Surrogate-model predictions

Crystal & Theory & Remark & Work of separation [J/m²] \\
\hline
film of YVO$_4$(100) (I4$_1$/amd) on ZnF$_2$(100) (P4$_2$/mnm) & surrogate r²SCAN+rVV10 & - & 0.73 \\
film of PtSi(100) (Pnma) on MgGeP$_2$(001) (I$\bar{4}$2d) & surrogate r²SCAN+rVV10 & this method failed a lab check: work of separation & 2.09 \\
film of TaB(001) (Cmcm) on Hf$_2$Ge(101) (I4/mcm) & surrogate r²SCAN+rVV10 & - & 4.33 \\
film of WC(10$\bar{1}$0) (P$\bar{6}$m2) on Ti$_2$N(111) (P4$_2$/mnm) & surrogate r²SCAN+rVV10 & - & 5.24 \\
Fd-3m ZnCr2O4(100) on Amm2 KNbO3(100) & surrogate r²SCAN+rVV10 & - & 1.33 \\
film of MgSiN$_2$(100) (Pna2$_1$) on BiVO$_4$(11$\bar{1}$) (C2/c) & surrogate r²SCAN+rVV10 & - & 1.87 \\
La(111) on CoSi2(111) (fluorite structure) & surrogate r²SCAN+rVV10 & this method has passed no lab check, and failed one on pairs that react & 3.49 \\
film of TaTe$_2$(20$\bar{1}$) (C2/m) on NbIr(100) (P4/mmm) & surrogate r²SCAN+rVV10 & - & 1.87 \\
film of Cu(110) (Fm$\bar{3}$m) on Gd$_2$BiO$_2$(103) (I4/mmm) & surrogate r²SCAN+rVV10 & - & 1.53 \\
film of WB$_2$(0001) (P6$_3$/mmc) on KPrTe$_2$(10$\bar{1}$4) (R$\bar{3}$m) & surrogate r²SCAN+rVV10 & this method failed a lab check: work of separation & 1.68 \\
Pmn21 Cu3AsS4(010) on P-3m1 Li2CeN2(0001) & surrogate r²SCAN+rVV10 & - & 0.72 \\
film of Ir$_3$Si$_4$(100) (Pnma) on MgSe(100) (Fm$\bar{3}$m) & surrogate r²SCAN+rVV10 & this method failed a lab check: work of separation & 0.94 \\
Im-3m Ta(110) on I41/a BaAu2O4(112) & surrogate r²SCAN+rVV10 & this method failed a lab check: work of separation & 6.55 \\
I4/mmm In(001) on F-43m InAs(100) & surrogate r²SCAN+rVV10 & this method failed a lab check: work of separation & 1.02 \\
film of Ru$_2$Si(001) (Pnma) on PtSn(10$\bar{1}$0) (P6$_3$/mmc) & surrogate r²SCAN+rVV10 & - & 2.86 \\
I4/mcm Mo2B(101) on R-3c LaAlO3(11-20) & surrogate r²SCAN+rVV10 & this method failed a lab check: work of separation & 2.22 \\
P63/mcm Zr5Si3(10-10) on Immm Nb3B4(001) & surrogate r²SCAN+rVV10 & - & 4.24 \\
P-4m2 AlInP2(100) [zincblende (110)] on Fdd2 Ba3P4(010) & surrogate r²SCAN+rVV10 & - & 0.97 \\
film of Hf$_2$S(0001) (P6$_3$/mmc) on MoB$_2$(10$\bar{1}$4) (R$\bar{3}$m) & surrogate r²SCAN+rVV10 & - & 4.27 \\
Pm-3m Ca3BiN(100) on P2/c MgWO4(010) & surrogate r²SCAN+rVV10 & - & 1.27 \\
Fm-3m Rh(110) on P-6m2 WC(11-20) & surrogate r²SCAN+rVV10 & - & 4.81 \\
film of CuGaS$_2$(110) (I$\bar{4}$2d) on CaPtF$_6$(01$\bar{1}$2) (R$\bar{3}$) & surrogate r²SCAN+rVV10 & - & 0.52 \\
Fm-3m NbC(100) on P-43m Cu3VS4(110) & surrogate r²SCAN+rVV10 & this method failed a lab check: work of separation & 1.09 \\
Fm-3m TiN(100) on Pbcn W2C(101) & surrogate r²SCAN+rVV10 & - & 3.32 \\